{"formula": "Sr2Zn2As3", "sg": "C2/m", "case": "arsenic-site selenium", "xc": "ML-r2SCAN with HSE06 band edges", "remark": "further charges may be stable", "transition level above valence band (+1/0) [eV]": 0.6}
{"formula": "LiHg2BS4", "sg": "Cm", "case": "S on B's site", "xc": "ML-r2SCAN with HSE06 band edges", "remark": "further charges may be stable", "transition level above valence band (+1/0) [eV]": 1.0}
{"formula": "CuInZrSe3", "sg": "Cmcm", "case": "copper-site gold", "xc": "ML-HSE06", "remark": "further charges may be stable", "transition level above valence band (+1/0) [eV]": 0.5}
{"formula": "BaSr4Au2O8", "sg": "I4/mmm", "case": "oxygen-site nitrogen", "xc": "ML-r2SCAN with HSE06 band edges", "remark": "further charges may be stable", "transition level above valence band (+1/0) [eV]": 1.2}